A fitted model's guesses for real and hypothetical materials:

With an ML model of the study of adsorption in HSE06+D4 (starting from r2SCAN+rVV10's structures), we obtain for the (2 2 1) facet of orthorhombic Ir6GeAl5 [Cmmm, #65] a ΔE_H* (HSE06+D4) of -0.82 eV. Calculations on the calcite-structured MgCO3(10−14)–Pt(001) interface with ML-r2SCAN+rVV10 with HSE06 band edges yield an n-type barrier height of 3.58 eV. With ML-r2SCAN+rVV10, we obtain for B9H10N2Te2 [P-1] an average electron effective mass of 2.20 mₑ. Calculations on orthorhombic AgTeF5 [Pnma, #62] with ML-r2SCAN+rVV10, averaged at 300 K yield an average hole effective mass of 10.6 mₑ. Calculations on cubic NaBr(100)/cubic BAs(111)B with ML-r2SCAN+rVV10 with HSE06 band edges yield a VBO (NaBr relative to BAs) of -1.99 eV. With ML-r2SCAN+rVV10, we obtain for trigonal Nd2TeS2 [P-3m1, #164] (calculated at 300 K) a κ_lat without phonon-isotope scattering of 4.0 W m⁻¹ K⁻¹. Calculations on non-crystalline germanium-arsenic-selenium (8 at.% Ge, 55 at.% As and 37 at.% Se) with ML-r2SCAN+D3 (remark: a learned potential made the glass) yield a predicted E_g excluding tail states of 1.50 eV. With an ML model of the study of a defect (r2SCAN+rVV10, against HSE06's band edges), we obtain for N on O's site in NdOI [Pca21] (remark: further charges may be stable) a mid-gap defect formation energy in the most favourable chemical-potential limit of 0.51 eV. Calculations on cubic Zn7Ag3Ru14 intermetallic [Fm-3m, #225] with ML-r2SCAN yield an α_V/3 at 300 K of 10.7 10⁻⁶/K. With ML-r2SCAN+U, we obtain for orthorhombic Mg2AlO2(BO3) [Pbam, #55] a predicted E_gap of 5.87 eV. With ML-r2SCAN, quasi-harmonic to first order, we obtain for Sc2FePt3Si4 [P2/m] a r²SCAN orientation-averaged coefficient of linear thermal expansion at 300 K of 9.2 10⁻⁶/K. Calculations on the MnP-structured PtSi(111)–Au(111) interface with ML-r2SCAN+rVV10 (remark: this method failed a lab check) yield a work of separation (WoS) of 2.25 J/m^2.